Compound; Space group; Theory; Density of states at the Fermi energy [per eV per atom]
Ca2Pd3Al4Ge2; Cmmm; ML-r2SCAN; 0.341
intermetallic La3Ni4In2; C2/m, no. 12; ML-r2SCAN; 0.73
intermetallic Ca2NiCoSn2; Ibam, no. 72; ML-r2SCAN; 0.558
intermetallic Sn14CrBi; Amm2, no. 38; ML-r2SCAN; 0.423
intermetallic LaCoSn; Pnma, no. 62; ML-r2SCAN; 0.475
Ti9In4FeCu8Sn2; I4mm, no. 107; ML-r2SCAN; 0.479
Ba2CrH6; Fm-3m; ML-r2SCAN; 0.315
intermetallic YAl4Zn3; R-3m, no. 166; ML-r2SCAN; 0.274
hafnium molybdenum germanide (HfMo3Ge8); P3m1, no. 156; ML-r2SCAN; 0.264
intermetallic Zr4Li; C2/m, no. 12; ML-r2SCAN; 0.97
intermetallic Ti7Mn11V8Ir6; R-3m, no. 166; ML-r2SCAN; 0.531
Ti5Os6Ga; C2/m; ML-r2SCAN; 0.204
scandium nickel rhodium boride (ScNiRh2B); P4/mmm, no. 123; ML-r2SCAN; 0.0549
intermetallic Ta6Ag5Fe; Immm, no. 71; ML-r2SCAN; 0.639
Mg6In3Cu3Ni4Au2; Amm2, no. 38; ML-r2SCAN; 0.366
La4Y15Sc; P4/mmm; ML-r2SCAN; 0.95
Sc4Pt2PS; Imma, no. 74; ML-r2SCAN+rVV10; 0.570
Al4GaCu3Re4Ge6; Ima2, no. 46; ML-r2SCAN; 0.190
Zr8Ti2Te2As3P4; Amm2; ML-r2SCAN; 0.393
Y2ZnO; P63/mmc; ML-r2SCAN; 0.497
Ba5Y5Zn2Pd4S4; Pmma, no. 51; ML-r2SCAN; 0.509
niobium vanadium aluminum nitride (Nb2V4Al3N3); C2/c, no. 15; ML-r2SCAN; 0.507
BaSrEuMoO6; P4mm; ML-r2SCAN; 0.316
palladium rhodium lithium germanide (Pd2Rh3LiGe4); P-4m2, no. 115; ML-r2SCAN; 0.348